Estimates from a network trained on simulations for materials that may not exist

We ran ML-r2SCAN+rVV10 with HSE06 band edges on Ca vacancy in Ba3Ca2ZnSe6 (R-3) (in the growth that favours it most) (remark: further charges may be stable) and found that its midgap formation energy is 0.86 eV.
When a Nd atom occupying a Cu lattice site in CuGa2AsS2 (I-4m2) (in the growth that favours it most) is calculated with ML-r2SCAN with HSE06 band edges (remark: further charges may be stable), the midgap formation energy is 2.39 eV.
We ran an ML model of the study of a defect (r2SCAN, against HSE06's band edges, with one trapped carrier's self-interaction removed) on substitutional Cd on the Sc site (Cd_{Sc}) in YSc3O6 (yttrium scandium oxide) (P21/m, no. 11) (remark: further charges may be stable) and found that its E_f(defect) at E_F = (E_V + E_C)/2 for the most favorable chemical potentials is 0.24 eV.
When an O monovacancy (V_{O}) in lead titanate (P4mm, no. 99) (under the most favorable growth conditions for the defect) is calculated with ML-r2SCAN with HSE06 band edges (remark: further charges may be stable), the midgap formation energy is 0.90 eV.
When a Sn monovacancy (V_{Sn}) in Na2SnTe2S (Cmc21, no. 36) (under the most favorable growth conditions for the defect) is calculated with ML-r2SCAN+rVV10 with HSE06 band edges (remark: further charges may be stable), the midgap formation energy is 1.34 eV.
We ran ML-r2SCAN+rVV10 with HSE06 band edges on a Te monovacancy (V_{Te}) in Ag2SnTe2S (Cmc21, no. 36) (under the most favorable growth conditions for the defect) (remark: further charges may be stable) and found that its midgap formation energy is 0.88 eV.
When a Mg-on-Sb antisite defect (Mg_{Sb}) in KMgSbTe3 (P21/m, no. 11) (under the most favorable growth conditions for the defect) is calculated with ML-r2SCAN with HSE06 band edges (remark: further charges may be stable), the midgap formation energy is 0.11 eV.
When substitutional Be on the B site (Be_{B}) in ordered Ba2.25Ca0.75BN3 (P1, no. 1) (under the most favorable growth conditions for the defect) is calculated with ML-r2SCAN with HSE06 band edges (remark: further charges may be stable), the midgap formation energy is 0.52 eV.